Estimated by a model fitted to DFT

ML-r²SCAN+rVV10 predicts that Fd-3m YNi2(100) on P-421m BaSe3(001) (remark: this method failed a lab check: work of separation) has a work of separation W$_{sep}$ of 3.71 J/m^2.

ML-r²SCAN+rVV10 gives the V-ended SrVO$_{3}$ (001)/CuPd (110) interface (remark: this method has passed no lab check, and failed one on pairs that react) a work of separation W$_{sep}$ of 1.47 J/m^2.

ML-r²SCAN+rVV10 gives P6$_{2}$22 NbSi$_{2}$ (0001) on P4$_{1}$2$_{1}$2 SiO$_{2}$ (101) (remark: this method failed a lab check: work of separation) a work of separation W$_{sep}$ of 2.23 J/m^2.

ML-r²SCAN+rVV10 predicts that Pm$\bar{3}$m LuMg (110) on Fm$\bar{3}$m SnF$_{3}$ (110) (remark: this method failed a lab check: work of separation) has a work of separation W$_{sep}$ of 3.48 J/m^2.

ML-r²SCAN+rVV10 gives P6$_{3}$/mmc Ru (10$\bar{1}$0) on Fm$\bar{3}$m Pd (100) a work of separation W$_{sep}$ of 4.84 J/m^2.

ML-r²SCAN+rVV10 gives the TaN-ended ε-TaN-structured TaN (11$\bar{2}$1)/CuAu (101) interface (remark: this method has passed no lab check, and failed one on pairs that react) a work of separation W$_{sep}$ of 2.55 J/m^2.

ML-r²SCAN+rVV10 gives P6$_{3}$/mmc MoS$_{2}$ (0001) on Fm$\bar{3}$m KI (110) a work of separation W$_{sep}$ of 0.21 J/m^2.

ML-r²SCAN+rVV10 predicts that the Mo$_{5}$Si$_{3}$ (101)/Pd (001) interface (remark: this method has passed no lab check, and failed one on pairs that react) has a work of separation W$_{sep}$ of 4.3 J/m^2.

ML-r²SCAN+rVV10 predicts that P6$_{3}$/m Nb$_{3}$Se$_{4}$ (10$\bar{1}$0) on Fm$\bar{3}$m ThO$_{2}$ (110) (remark: this method failed a lab check: work of separation) has a work of separation W$_{sep}$ of 1.12 J/m^2.

ML-r²SCAN+rVV10 gives C2/m Ni$_{3}$Sn$_{4}$ (100) on I$\bar{4}$2d MgGeP$_{2}$ (001) (remark: this method failed a lab check: work of separation) a work of separation W$_{sep}$ of 2 J/m^2.

ML-r²SCAN+rVV10 predicts that Fm$\bar{3}$m Rb$_{2}$O (111) on P$\bar{4}$m2 AlInP$_{2}$ (001) [zincblende (100)] has a work of separation W$_{sep}$ of 0.93 J/m^2.

ML-r²SCAN+rVV10 predicts that P4/mbm YB$_{4}$ (100) on C2/m CoGe (001) has a work of separation W$_{sep}$ of 2.93 J/m^2.